Surrogate-model predictions

α-quartz SiO2 (P3221), Be on Si's site next to P on Si's site by estimated HSE06 -> binding energy E_b ((Be_Si–P_Si)⁺¹ formed from Be_Si⁰ + P_Si⁺¹, positive = bound) 0.58 eV
4H-SiC, As–F defect pair (As_C–Fᵢ) by ML-HSE06 (remark: shallow levels aren't counted) -> (+2/0) thermodynamic transition level above the valence band edge 0.44 eV
diamond cubic Si (Fd-3m), interstitial Si next to interstitial vanadium (V, which isn't a vacancy) by estimated HSE06 (remark: shallow levels aren't counted) -> (0/-1) thermodynamic transition level above the valence band edge 1.1 eV
w-AlN, Se–N defect pair (Se_N–Nᵢ) by surrogate HSE06 (remark: shallow levels aren't counted) -> (+2/0) thermodynamic transition level above the valence band edge 1.75 eV
beta-Si₃N₄ (P6₃/m), Be–Ti defect pair (Be_Si–Ti_Si) by ML-estimated HSE06 -> binding energy E_b (Fermi energy at mid-gap, positive = bound) 0.31 eV
alpha-Al2O3 (R-3c), C on Al's site next to S on O's site by ML-estimated HSE06 -> binding energy E_b (Fermi energy at the conduction band edge, positive = bound) 3.19 eV
CaF2 (Fm-3m), Hf on Ca's site next to O on F's site by estimated HSE06 -> binding energy E_b (Fermi energy at the conduction band edge, positive = bound) 0.14 eV
zinc-blende CdTe (F-43m), Cl on Te's site next to Sn on Cd's site by estimated HSE06 (remark: shallow levels aren't counted) -> (+3/+1) thermodynamic transition level above the valence band edge 0.28 eV
GaN (P63mc), Ru migration by the interstitial mechanism, wurtzite, charge +1 by estimated r²SCAN -> migration barrier 1.49 eV
bixbyite In₂O₃ (Ia-3), Nb–Co defect pair (Nb_In–Coᵢ) by estimated HSE06 -> binding energy E_b ((Nb_In–Coᵢ)⁺⁴ formed from Nb_In⁺² + Coᵢ⁺², positive = bound) -1.43 eV
β-Ga₂O₃ (C2/m), Mo–Si defect pair (Mo_Ga–Si_O) by surrogate HSE06 (remark: shallow levels aren't counted) -> (0/-1) thermodynamic transition level above the valence band edge 3.35 eV
rhombohedral LaAlO3 (R-3c), Nb on Al's site next to Zn on Al's site by ML-estimated HSE06 -> binding energy E_b ((Nb_Al–Zn_Al)⁰ formed from Nb_Al⁺¹ + Zn_Al⁻¹, positive = bound) 0.3 eV
monoclinic ZrO₂ (P2₁/c), Mn–Mn defect pair (Mn_Zr–Mnᵢ) by surrogate HSE06 (remark: shallow levels aren't counted) -> (-1/-2) thermodynamic transition level above the valence band edge 4.12 eV
Ge (Fd-3m), Nb migration by the interstitial mechanism, diamond-cubic, charge +1 by ML-estimated r²SCAN -> migration barrier 1.53 eV
anatase TiO₂, W–Y defect pair (W_Ti–Y_Ti) by ML-predicted HSE06 -> binding energy E_b ((W_Ti–Y_Ti)⁺² formed from W_Ti⁺² + Y_Ti⁰, positive = bound) 0.06 eV
monoclinic HfO2 (P21/c), Cd on Hf's site next to Y on Hf's site by ML-estimated HSE06 (remark: shallow levels aren't counted) -> (+1/0) thermodynamic transition level above the valence band edge 0.29 eV